# A fitted model's guesses

Calculations on Cs₂LiAlH₆ (space group R3̄m, no. 166) (evaluated at temperature T = 300 K) with ML-r2SCAN meta-GGA yield a frequency below which phonons contribute 90% of κL of 82 cm⁻¹.
Calculations on Sc₆SiTe₃S₂ (space group R3̄m, no. 166) with ML-r2SCAN+rVV10 yield an atomisation energy per atom including spin-orbit effects of 5.1 eV per atom.
Calculations on CsPdBr₃ (space group P1̄, no. 2) with ML-HSE06 hybrid DFT yield a double refraction of 0.33.
With ML-r2SCAN+rVV10, we obtain for Ca₂YSc₂Se₅ (space group I4/m, no. 87) a ρ_calc of 4.7 g/cc.
With ML-r2SCAN meta-GGA, we obtain for CsK2NaMg6Sn2O12 (space group C2/m) a V/N of 13 Å^3/atom.
With ML-r2SCAN+rVV10, we obtain for Ni2AsTe2 (space group P63/mmc) a V/N of 20 Å^3/atom.
Calculations on Zn₂SrF₆ (space group P4₂/mnm, no. 136) with ML-r2SCAN+U yield an elastic constant C12 of 87 GPa.
Calculations on Pu₁₄CaZn (space group P4/mmm, no. 123) with ML-r2SCAN meta-GGA yield an ε″ (interband, 3 eV) of 15.
Calculations on Sr₃Ir₂O₉ (space group R3̄c, no. 167) with ML-r2SCAN meta-GGA yield a vibrational Helmholtz energy A_vib at 298 K of 25 meV atom⁻¹.
Calculations on MgZr₂N₃ (space group Pnma, no. 62) with ML-r2SCAN meta-GGA yield a net spin moment of 0.00 μ_B/atom.
Calculations on CaCdTe₂ (space group R3m, no. 160) (evaluated at temperature T = 300 K) with ML-r2SCAN+rVV10 yield a lattice thermal conductivity of 1.9 W/mK.
With ML-HSE06 hybrid DFT, we obtain for the (101̄0) facet of Gd₂TeS₂ (space group P3̄m1, no. 164) (from the bulk band edges) an E_vac − E_CBM of 3.5 eV.
With ML-r2SCAN meta-GGA, we obtain for Ni4MoIn (space group P3) a light transmittance τv of a 10 nm layer of 15 %.
With ML-r2SCAN meta-GGA, we obtain for Al₅Zn₄Au₄ (space group P3̄m1, no. 164) a lowest bare plasma energy over all polarisations of 5.4 eV.
With ML-r2SCAN+U and HSE06, we obtain for La₃Nd₄YO₁₆ (space group R3̄m, no. 166) a double refraction of 0.05.
Calculations on P-4m2 Si3Ge(112) [diamond structure (110)] on Fddd TiSi2(001) with ML-r2SCAN+rVV10 yield a shortest interatomic distance across the interface of 2.3 angstrom.
With ML-r2SCAN meta-GGA, we obtain for Bi₂BeO₄ (space group Fddd, no. 70) a universal anisotropy index A^U of 2.4.
Calculations on Ag₂OF (space group Imma, no. 74) with ML-r2SCAN meta-GGA yield an unscreened free-electron (Drude) plasma energy of 1.6 eV.
Calculations on La₂AgGa (space group Pmm2, no. 25) with ML-r2SCAN meta-GGA yield an ε″ (interband, 0.75 eV) of 51.
With ML-PBEsol+U, we obtain for HfV₃O₈ (space group Cm, no. 8) a maximum thickness-shear electromechanical coupling coefficient k² of 4 %.
Calculations on Na₂MgGeO₄ (space group I4̄, no. 82) with ML-r2SCAN meta-GGA yield a mh* (∥ c) of 6 mₑ.
With ML-r2SCAN shifted to the HSE06 gap, we obtain for Na₂CdF₄ (space group Fd3̄m, no. 227) a predicted blueshift of the absorption onset from the bandgap of 0.31 eV.
With ML-r2SCAN meta-GGA, we obtain for YMgPt₂Ge₂ (space group C2/m, no. 12) a lowest bare plasma energy over all polarisations of 3.7 eV.
Calculations on ReAg₂Mo₂S₂Br₇N (space group P1̄, no. 2) with ML-r2SCAN+rVV10 yield a predicted band gap in the presence of spin-orbit coupling of 1.0 eV.
Calculations on strontium selenite (space group P2₁/c, no. 14) with ML-r2SCAN shifted to the HSE06 gap yield an index of refraction n for 589 nm light of 1.8.
With ML-r2SCAN meta-GGA, we obtain for Li₄K₂AsP (space group Amm2, no. 38) a density of states effective mass of holes of 2.1 mₑ.
Calculations on the tetragonal Nb₅Ge₃(110)/hexagonal Mg(101̄1) interface, fit 3 with ML-r2SCAN+rVV10 yield a contact potential difference (CPD) of 0.2 eV.
Calculations on Mg₂CoAl₁₆ (space group R3m, no. 160) with ML-r2SCAN meta-GGA yield a minimum unscreened plasma frequency of 3.7 eV.
Calculations on RbKNa₂Te₂ (space group P4mm, no. 99) with ML-r2SCAN+rVV10 yield a SOC-corrected formation energy of -1.2 eV per atom.
With ML-r2SCAN+rVV10 shifted to the HSE06 gap, we obtain for Tl3Cu6H2I4Cl3 (space group P1) a long-wavelength refractive-index anisotropy of 0.07.
With ML-r2SCAN shifted to the HSE06 gap, we obtain for SrCuCa(PO₄)₂ (space group P1̄, no. 2) an index of refraction n for 589 nm light of 1.7.